# Approximate values from a learned model for known or invented materials (not first-principles results)

Al (110) [Fm3̄m]/Cr₃C₂ (001) [Pnma] interface
functional: ML-r2SCAN+rVV10
remark: this method failed a lab check
ideal work of separation (W_sep): 3.5 J m⁻²

hexagonal YHfTaB₆ in #187
functional: ML-DFT (r2SCAN)
predicted VBM–CBM gap: 0.0 eV

Al0.6875Ga0.3125Sb/InAs on GaAs(001)
functional: ML-HSE06 + SOC
remark: this method failed a lab check
ΔE_c (InAs relative to Al₀.₆₈₇₅Ga₀.₃₁₂₅Sb): -0.6 eV

WSi₂N₄ monolayer/NbC (100) interface
functional: ML-r2SCAN+rVV10 with HSE06 band edges
remark: this method failed a lab check
Φ_Bn: 0.5 eV

KTaO₃/SrSnO₃ interface, (001) orientation, at the in-plane lattice constant of Sr₀.₅Pb₀.₅Sn₀.₇₅Ti₀.₂₅O₃
functional: an ML model of a dielectric-dependent hybrid + SOC
remark: this method failed a lab check
ΔE_c (SrSnO₃ relative to KTaO₃): 0.1 eV

tetragonal V₂Au₅Cu in #123
functional: ML-DFT (r2SCAN)
G: 40 GPa

Ti2N2O in Cmc21, O vacancy
functional: ML-DFT (r2SCAN)
remark: further charges may be stable
(0/-) acceptor level above the valence band: 2.2 eV

tetragonal Mg₂Ir₅ZnB₂ (100) surface in #127
functional: ML-DFT (r2SCAN)
H adsorption energy (r2SCAN): -1.0 eV

monoclinic Lu₂VO₅ in #12
functional: ML-r2SCAN+U
formation energy from the elements: -3.4 eV per atom

Ge solute in Cu at 900 K
functional: ML-DFT (r2SCAN)
intergranular segregation free energy: -0.4 eV

triclinic K₂Pu₂UP₆Se₉ in #1
functional: ML-r2SCAN+rVV10
electron band mass: 16 m0

BeGeSc2Sb4 in I-4
functional: ML-DFT (r2SCAN)
direction-averaged phonon thermal conductivity of the isotopically pure crystal at 300 K from the Boltzmann transport equation with r2SCAN: 6 W/mK

orthorhombic Cu₂CTe₃ in #44
functional: ML-r2SCAN+rVV10
bulk modulus B_0: 64 GPa

Fm-3m BaF2(111) on P63/mmc AgCoO2(0001)
functional: ML-r2SCAN+rVV10 with HSE06 band edges
ΔE_v (BaF₂ relative to AgCoO₂): -4.6 eV

cubic Li₂SnPb in #216
functional: ML-DFT (r2SCAN)
electrical resistivity at 300 K: 45 μΩ·cm

amorphous SiScOxNy (Si:Sc = 79:21, O:N = 69:31)
functional: ML-r2SCAN with HSE06's shift
remark: a learned potential made the glass; this method failed a lab check
predicted Tauc band gap: 4.8 eV

In₀.₈₇₅Al₀.₁₂₅As₀.₈₁₂₅Sb₀.₁₈₇₅/InAs interface, (001) orientation, at the in-plane lattice constant of GaSb
functional: ML-HSE06 + SOC
remark: this method failed a lab check
ΔE_c (InAs relative to In₀.₈₇₅Al₀.₁₂₅As₀.₈₁₂₅Sb₀.₁₈₇₅): -0.2 eV

V2MoCo in Fm-3m, (110) surface
functional: an ML model of the study of adsorption in HSE06+D4 (starting from r2SCAN's structures)
energy change on chlorine adsorption using the HSE06 hybrid functional with Grimme's D4 dispersion: -2.5 eV

Fm-3m Au(110) on Cmcm Ta3N5(001)
functional: ML-r2SCAN+rVV10 with HSE06 band edges
remark: this method failed a lab check
Φ_Bn: 0.8 eV

amorphous Si₀.₃₁Sb₀.₀₆Se₀.₅₄S₀.₀₉
functional: ML-r2SCAN with HSE06's shift
remark: a learned potential made the glass; this method failed a lab check
predicted Tauc band gap: 2.2 eV

monoclinic CaIn₄O₇ in #15
functional: ML-DFT (r2SCAN)
G: 24 GPa

orthorhombic CsLa₂Cl₈ in #65
functional: ML-r2SCAN+rVV10
formation energy from the elements: -2.5 eV per atom

orthorhombic Hf₂Zn₄Ga₂Ag₁₅Pd in #64, neutral Ga vacancy (V_Ga), Ga-rich
functional: ML-r2SCAN+rVV10
defect formation energy: 1.4 eV

orthorhombic LaAu₇Ru₅ in #44
functional: ML-DFT (r2SCAN)
G: 46 GPa

orthorhombic CaAgAsO₄ (021) surface in #63
functional: ML-DFT (r2SCAN)
surface formation energy: 0.7 J m⁻²

orthorhombic titanium monosilicide (TiSi) in #62
functional: ML-DFT (r2SCAN)
electrical resistivity at 300 K: 20 μΩ·cm

amorphous Cu₀.₅₂Ti₀.₄₈
functional: ML-DFT (r2SCAN)
remark: a learned potential made the glass; the modulus is about 15% above a fully relaxed glass's
Young's modulus E: 96 GPa

monoclinic InGaAl₂O₆ in #14
functional: ML-r2SCAN+U, with HSE06's ε∞
static ε_r: 12

La3GeCl3 in Ima2
functional: ML-hybrid DFT (HSE06)
predicted VBM–CBM gap: 0.0 eV

Cs5Hf2Ta2N27 in P-1
functional: ML-DFT (r2SCAN)
hole effective mass: 16 m0

amorphous Si75C25 at 2.819 g/cm³
functional: ML-r2SCAN+rVV10
remark: a learned potential made the glass
Young's modulus E: 188 GPa

trigonal CuNbCO₆ in #163
functional: ML-hybrid DFT (HSE06)
predicted VBM–CBM gap: 1.2 eV